Machine-learning estimates, not calculations

surrogate HSE06 gives iron in place of one hafnium atom paired with tungsten substituting for hafnium in HfO2 (Pca21) (remark: shallow levels aren't counted) a position of the -2/-3 level above the VBM of 5.07 eV.
surrogate HSE06 gives one Al atom in place of a host C atom directly beside As substituting for C in 4H-SiC (remark: shallow levels aren't counted) a ε(+1/0) referenced to the valence band edge of 1.18 eV.
surrogate r2SCAN gives migration of interstitial Ru in GaN (P63mc) (wurtzite, charge +1) a hopping barrier for long-range diffusion of 1.23 eV.